{"formula": "Fe3LaSi3Se2O18", "sg": "P1", "xc": "ML-r2SCAN", "bulk modulus [GPa]": 92}
{"formula": "SnHfS3", "sg": "Cmc21", "xc": "ML-r²SCAN+rVV10", "bulk modulus [GPa]": 32}
{"formula": "InMgSbTe", "sg": "R3m", "xc": "ML-r²SCAN+rVV10", "bulk modulus [GPa]": 41}
{"formula": "Al3Ag14GeAu4", "sg": "Pmmm", "xc": "ML-r2SCAN", "bulk modulus [GPa]": 110}